Estimates, from a fitted model

# ML-estimated nanoindentation hardness [GPa]; ML-estimated bulk modulus [gigapascals]; ML-estimated melting point T_m [kelvins]
intermetallic Nd2Pd1.39Mg1.61 (P4/mbm, No. 127) is 2.83 55 1104
GeTa3 is 9.4 200 2453
Ta2TiTeSe5 (Cm, No. 8) is 2.45 46.3 1466
intermetallic Lu0.9Y0.1PtMg is 5.3 95 1620
Y2.01Ni0.0189Mn0.0111Mo2.98Se8 is 3.67 72 1530
Co1.76Cr0.24FeGe (cobalt chromium iron germanide) is 6.0 200 1391
DyMnNi4 is 4.56 138 1532
Mg2InRu3C4 (magnesium indium ruthenium carbide) is 6.8 147 1521